Surrogate-model predictions

Task: estimate the ML-predicted HSE06 result for the F_O-Be_i complex in monoclinic HfO2.
Answer: energy lowering upon pairing, F_O(+1) + Be_i(+2) → F_O–Be_i(+3) -0.45 eV

Q: What does ML-HSE06 give for diffusion of interstitial vanadium in monoclinic ZrO₂ (P2₁/c, No. 14) (neutral charge state)?
A: The migration barrier is 2.61 eV.